| formula | symmetry | functional | formation energy from the elements [eV atom⁻¹] |
|---|---|---|---|
| Ho2Th | #166 | ML-r2SCAN+rVV10 | 0.03 |
| CoIr3 | #161 | ML-r2SCAN | 0.05 |